Estimates, from a fitted model

Columns: ML-estimated band gap [eV]; ML-estimated ΔH_f [eV/atom]
RbGdCdTe<sub>3</sub>: 2.03, -1.20
SrY1.88Al0.12S4 (Pnma): 3.03, -2.40
Pb0.98Sr0.02Se: 0.26, -0.53
PrTmO3: 5.35, -3.85
Cu<sub>0.25</sub>Zn<sub>0.75</sub>Sb<sub>2</sub>MoO<sub>7</sub>: 2.09, -1.67
Sb<sub>0.7</sub>Bi<sub>0.3</sub>SeI: 1.45, -0.30
KGdO2: 5.28, -3.00
CeFe0.1Bi0.9P2O8: 3.07, -2.74
K4PbS3: 2.18, -1.11
GeRh<sub>2</sub>Br<sub>4</sub> (Fd-3m): 1.38, -0.66
Cs<sub>2</sub>RbBi<sub>0.1</sub>Sb<sub>0.9</sub>Br<sub>6</sub>: 2.41, -1.48
CuTe6InAs2 (P-31c): 0.45, -0.15
Zn0.89Ba0.11O: 3.16, -1.92
Li<sub>0.9</sub>GaCu<sub>0.1</sub>O<sub>2</sub>: 3.06, -2.24
In<sub>0.99</sub>Ga<sub>0.01</sub>As<sub>0.01</sub>Sb<sub>0.99</sub>: 0.20, -0.15
Ba0.1Cr2Cu0.9O4: 1.70, -2.02
Te<sub>0.9</sub>W<sub>0.1</sub>O<sub>2</sub>: 3.42, -1.24
Ce0.6Sm0.4O1.75: 3.28, -3.79
Ga<sub>0.832</sub>In<sub>0.168</sub>P<sub>0.2</sub>Sb<sub>0.8</sub>: 0.75, -0.24
Na<sub>6</sub>SO<sub>6</sub>: 4.53, -1.94
Cd<sub>2</sub>ZnSe<sub>0.06</sub>S<sub>2.94</sub>: 2.68, -0.85
Hf<sub>0.3</sub>HgS<sub>3</sub>Pt<sub>0.7</sub>: 1.33, -0.53
Zn<sub>0.64</sub>Ca<sub>0.36</sub>O: 3.99, -2.32
Fe<sub>1.091</sub>Al<sub>1.8126</sub>Mn<sub>0.0954</sub>O<sub>4</sub>: 3.10, -2.84
Ag<sub>2</sub>BeSnTe<sub>4</sub>: 0.91, -0.21
Cs<sub>2</sub>SnPd<sub>2</sub>Br<sub>4</sub>: 1.92, -1.19
Sr<sub>3</sub>Ta<sub>2</sub>ZnO<sub>9</sub>: 4.47, -3.14
Zn<sub>0.81</sub>Sr<sub>0.19</sub>O: 3.34, -2.03
YN<sub>0.9</sub>C<sub>0.1</sub>: 1.54, -1.79
LiVHgO<sub>4</sub>: 3.01, -1.89
Cu<sub>3</sub>GdNb<sub>3</sub>O<sub>12</sub>: 2.12, -2.38